Estimates, from a fitted model

Columns: ML-estimated bulk modulus K [gigapascals]; ML-estimated average volume per atom [Å³ per atom]; ML-estimated modulus of rigidity [GPa]; ML-estimated enthalpy of formation from the elements [eV/atom]
Zn0.8Mn0.2Se is 61, 23, 24, -0.9
CGeO4 is 31.7, 12.7, 23, -1.7
NaBiF4 (sodium bismuth fluoride) is 54, 14.3, 25, -2.6
AlPt4 is 262, 14.7, 80, -0.58
Zr2.86N3.4O0.6 is 221, 11.7, 120, -2.1
OsRu2 is 354, 13.7, 230, -0.01
PbIrO2Br (I4/mmm) is 66, 17.9, 29, -0.9
Sm0.9Ce0.1S is 71, 23, 41, -2.3
In0.94Ga0.06N is 133, 15.1, 60, -0.12
BeDy2Te4 is 41.4, 30, 22, -1.3
Re2I is 71, 22, 34, 0.08
Sr5I3N5 is 36.6, 25, 20, -1.2
NiN2 (nickel pernitride) is 208, 8.3, 130, 0.24
FeO6Pb2Re is 138, 12.9, 48, -1.5
Ir0.51Ru0.49 (P6_3/mmc) is 331, 13.8, 200, -0.04
Bi0.12Ir2O7Sm1.88 is 198, 12.4, 72, -2.2